Machine-learning estimates, not calculations

Formula, Symmetry, System, Functional, Remark, Result
monoclinic Ga2O3, -, O at an interstitial site with the C_O substitutional defect as its nearest neighbour, ML-HSE06, shallow levels aren't counted, energy of the +4/+2 transition below the conduction band bottom 2.38 eV
SiC, -, "As_i^+3, 3C", estimated r2SCAN, -, rate-limiting migration barrier 3.45 eV
wurtzite AlN, P63mc, Sn_Al-Na_i complex, surrogate HSE06, -, pair binding energy for a Fermi level at mid-gap -0.5 eV
zinc-blende SiGe, F-43m, "B on Ge's site next to interstitial Be, an ordered alloy", ML-estimated HSE06, -, binding energy (positive if they attract) (Fermi level at the conduction band's bottom) 0.32 eV